# ML estimates for materials that may not exist

Within ML-r2SCAN+rVV10, Rb8HBr4I3 (No. 166) is found to have a valence-band hole effective mass of 20 m_0.
The (0001) surface of Nb3N (P63/mmc) was studied in ML-r2SCAN, where its work function equals 4.6 eV.
Within ML-r2SCAN+rVV10, I4/mmm La2BiO2(101) grown on Pm-3m CsAu(100) (remark: this method failed a lab check) is found to have a W_sep of 0.9 J/m2.
Be5CaP4 (No. 186) was studied in ML-r2SCAN, where its valence-band hole effective mass equals 0.4 m_0.
CrBa3Sb2O9 (No. 164) was studied in ML-r2SCAN+U, where its G-modulus equals 95 GPa.
Pb2RbCsI6 (No. 26) was studied in ML-G0W0 with spin-orbit coupling, where its predicted bandgap equals 2.4 eV.
I-42d CdSiAs2(110) grown on I4/mmm WSi2(110), coincidence cell 4 was studied in ML-r2SCAN+rVV10 (remark: this method failed a lab check), where its W_sep equals 1.8 J/m2.
Within ML-r2SCAN+rVV10 with HSE06 band edges, MoSe2 monolayer supported on Ta2Se (remark: this method failed a lab check) is found to have a barrier height ΦBn of 0.3 eV.